Formula; Symmetry; System; Functional; Remark; Result
tetragonal Al2PtNb; P4/mmm, no. 123; (102) surface plane; ML-RPBE; -; N adsorption energy (RPBE) -1.54 eV
Ga3AlO6; P-1; Mg on Ga's site; ML-r²SCAN with HSE06 band edges; further charges may be stable; E(0/1-) - E_VBM 1.31 eV
monoclinic Nb6ThLi6K2O24; Cc, no. 9; -; ML-r²SCAN; -; G 42.6 GPa
tetragonal Cu6SrAs4; I4/mmm, no. 139; (101) surface plane; ML-RPBE; -; H adsorption energy (RPBE) -0.01 eV
orthorhombic InPrSrS4; Pnma, no. 62; -; ML-r²SCAN and r²SCAN+rVV10; -; εs 13.2
rhombohedral NiSr3Ba; R3, no. 146; (0001) surface plane; ML-r²SCAN+rVV10; -; surface energy γ 0.40 J m⁻²
orthorhombic Ga2Sc; Cmcm, no. 63; (101) surface plane; an ML model of the study of adsorption in HSE06 (starting from r²SCAN's structures); -; H2O adsorption energy (HSE06) -0.67 eV
Be (0001)/BP (111)A stack, coincidence cell 3; -; -; ML-r²SCAN+rVV10; this method failed a lab check; W_sep 2.58 J m⁻²